* GaN with an a-Ba0.7Ta0.3O1.45 overlayer: ML-r2SCAN with hybrid band edges (remark: a learned potential made the glass; this method failed a lab check) CBO (insulator relative to the semiconductor) 1.55 eV
* amorphous Ti0.7Ta0.3O1.56N0.39 on SiGe3: ML-r2SCAN with hybrid band edges (remark: a learned potential made the glass; this method failed a lab check) CBO (insulator relative to the semiconductor) 0.58 eV
* 1L-MoS2 with an a-La0.6Al0.4O1.5 overlayer: ML-r2SCAN with hybrid band edges (remark: a learned potential made the glass; this method failed a lab check) CBO (insulator relative to the semiconductor) 3.54 eV
* SiGe3 with an a-Sc0.7Zn0.3O1.35 overlayer: ML-r2SCAN with hybrid band edges (remark: a learned potential made the glass; this method failed a lab check) CBO (insulator relative to the semiconductor) 1.95 eV